A fitted model's guesses for known or invented materials (not simulated directly):

Within ML-DFT (r2SCAN), rhombohedral Sr$_4$CuAu$_2$O$_8$ (strontium copper gold oxide) [R$\bar{3}$] is found to have a clamped-ion dielectric permittivity ε(∞) of 4.88. MnV [I41/amd] was studied in ML-DFT (PBEsol), where its E$_{form}$ equals -0.18 eV atom⁻¹. the monoclinic Ac$_3$AsTe(101) surface [P2$_1$/m] was studied in ML-r2SCAN+rVV10, where its E$_{surf}$ equals 0.74 J m⁻². Within ML-DFT (r2SCAN), Ga2Zr2Te2O9 [P21] is found to have an estimated VBM–CBM gap of 1.88 eV.